Machine-learning estimates, not calculations

| formula | method | remark | ideal work of separation (W_sep) [J m⁻²] |
|---|---|---|---|
| film of β-Mn-type Mo₃Al₂C(100) on orthorhombic P(010) | ML-estimated r²SCAN+rVV10 | this method failed a lab check: work of separation | 1.69 |
| film of orthorhombic Y₃Ge₅(010) on rhombohedral As(0001) | ML-estimated r²SCAN+rVV10 | - | 0.73 |
| film of tetragonal Ta₄N₅(001) on anti-Ruddlesden–Popper Ca₄Bi₂O(001) | ML-estimated r²SCAN+rVV10 | this method failed a lab check: work of separation | 1.59 |
| P41212 TeO2(100) on Pnma ThS2(011) | ML-estimated r²SCAN+rVV10 | - | 0.94 |
| film of cubic Ir(100) on trigonal MgBr₂(0001) | ML-estimated r²SCAN+rVV10 | this method failed a lab check: work of separation | 0.35 |
| film of cubic K₂O(111) on orthorhombic Ag₂GeS₃(010) | ML-estimated r²SCAN+rVV10 | - | 0.48 |
| Cmcm CrB(010) on P63/mmc Al5C3N(0001) | ML-estimated r²SCAN+rVV10 | this method failed a lab check: work of separation | 3.08 |
| Im-3m W(110) on P-421c Pd4S(100) | ML-estimated r²SCAN+rVV10 | - | 4.97 |
| P3121 BaZnO2(01-12) on F-43m ScNiSb(100) | ML-estimated r²SCAN+rVV10 | - | 1.79 |
| P4/mmm CuAu(110) on P63/mmc AuSn(10-10) | ML-estimated r²SCAN+rVV10 | - | 1.79 |
| R-3m Bi2GeTe4(0001) on Fm-3m Xe(111) | ML-estimated r²SCAN+rVV10 | - | 0.18 |
| film of tetragonal ScVO₄(100) on zircon-type ZrSiO₄(100) | ML-estimated r²SCAN+rVV10 | - | 2.02 |
| film of trigonal Sc₂C(0001) on cubic RhSi(100) | ML-estimated r²SCAN+rVV10 | - | 3.49 |
| P42/mnm CoGa3(111) on R-3m SrSn2As2(0001) | ML-estimated r²SCAN+rVV10 | - | 0.99 |
| film of hexagonal CdS(101̄0) on orthorhombic InPO₄(010) | ML-estimated r²SCAN+rVV10 | - | 0.61 |
| film of cubic LaB₆(111) on orthorhombic BaZnOS(110) | ML-estimated r²SCAN+rVV10 | this method failed a lab check: work of separation | 1.23 |